ML estimates for materials that may not exist (not calculations)

La2YGa27Si6 in P-6m2 was studied in ML-r2SCAN, where its reflectance at 550 nm equals 79.2 %.

tetragonal Ho2Fe3Cu11Si4 in P4/nmm was studied in ML-r2SCAN, where its reflectance at 550 nm equals 54.4 %.

Within ML-r2SCAN, Y2RuPdAs2O2 in P-4m2 is found to have a reflectance at 550 nm of 38.2 %.

Within ML-r2SCAN, tetragonal Ca4Al in I4/mmm is found to have a reflectance at 550 nm of 65.7 %.